Neural-network predictions for possibly hypothetical materials (not calculations)

We ran ML-r2SCAN+rVV10 on Ir(001) deposited on V₂O₅(001) (shcherbinaite type) (remark: this method failed a lab check) and found that its W_sep is 1.03 J/m².
When PbTi₀.₇₅Sn₀.₂₅O₃/KNb₀.₂₅Ta₀.₇₅O₃ on a (001) LaScO₃ substrate is calculated with an ML model of a dielectric-dependent hybrid+SOC (remark: this method failed a lab check), the CBM of KTa₀.₇₅Nb₀.₂₅O₃ relative to PbSn₀.₂₅Ti₀.₇₅O₃ is 0.06 eV.
When CaBFeSnO₆ in Pc, No. 7 is calculated with ML-r2SCAN+U, with HSE06's ε∞, the static relative permittivity is 14.0.
When Eu₃MnSn₂O₉ in P2₁, No. 4 is calculated with ML-r2SCAN+U (remark: without LO-TO splitting), the highest-frequency Γ mode without LO–TO splitting is 675 cm-1.